# Learned estimates of DFT results for possibly hypothetical materials

Within ML-r2SCAN, a dilute S solute in Pd (Fm-3m) is found to have a dissolution energy from the elemental solute of 0.29 eV.
A dilute Sb solute in Mo (Im-3m) was studied in ML-r2SCAN, where its dissolution energy from the elemental solute equals 0.73 eV.